Learned estimates of DFT results for real and hypothetical materials:

[ML-r²SCAN] Co-Sc compound Co4Sc11 in P21/m: bulk elastic modulus = 74 GPa